Estimates from a network trained on simulations for real and hypothetical materials.

Q: What does ML-r2SCAN+rVV10 with HSE06 band edges give for Fddd SrN6(011) on C2/m AlWO4(20-1)?
A: The conduction band offset of SrN6 with respect to AlWO4 is 2.4 eV.

Q: What does ML-r2SCAN meta-GGA give for Al14VCo4IrW (P-4, #81)?
A: The universal anisotropy is 0.16.

Q: What does ML-r2SCAN+rVV10 give for Fe5As3P2 (P4/nmm, #129)?
A: The crystal density is 7.1 g/cm³.

Q: What does ML-r2SCAN meta-GGA give for YPdGa6 (P4/mmm, #123)?
A: The ε_1 at 633 nm is -3.

Q: What does ML-r2SCAN meta-GGA give for Ta5In4Co10Pd3 (P4/nbm, #125)?
A: The reflectivity for light of wavelength 650 nm is 52 %.

Task: estimate the ML-r2SCAN+rVV10 result for tetragonal HfO2(100) grown on tetragonal Bi2O2Se(103).
Answer: minimum interfacial distance 2.1 angstrom

Q: What does ML-r2SCAN meta-GGA give for BaCaGaAs (Amm2)?
A: The DOS at E_F is 0.26 per eV per atom.

Q: What does ML-r2SCAN+rVV10 give for KScGeS4 (P21, #4)?
A: The Poisson's coefficient ν is 0.24.

Task: estimate the ML-r2SCAN meta-GGA result for ScGa2 (Imma, #74).
Answer: average phonon frequency 164 1/cm

Q: What does ML-r2SCAN meta-GGA give for Zr3Fe3Ge2Mn (P-62m, #189)?
A: The rms Fermi velocity ⟨v_F²⟩^(1/2) is 2.4 ×10⁵ m/s.

Task: estimate the ML-r2SCAN+rVV10 result for ZnSnSbP (Cc, #9).
Answer: lattice vibrational free energy at 600 K -166 meV atom⁻¹

Q: What does ML-r2SCAN+U shifted to the HSE06 gap give for Na6MnBr8 (Fm-3m, #225)?
A: The ν_d is 35.

Q: What does ML-r2SCAN+rVV10 give for La8P3Te3S (R-3m, #166)?
A: The ε_1 at 633 nm is 3.

Task: estimate the ML-r2SCAN meta-GGA result for Sc4MgCu (P4/mmm, #123).
Answer: product of electrical resistivity ρ and carrier mean free path λ 20 ×10⁻¹⁶ Ω m²

Task: estimate the ML-r2SCAN meta-GGA result for SmHg3 (P63/mmc, #194).
Answer: lowest-energy plasmon 10 eV

Task: estimate the ML-r2SCAN meta-GGA result for Ni2AuZn (P4/mmm).
Answer: bare intraband plasma frequency ħω_p 5.2 eV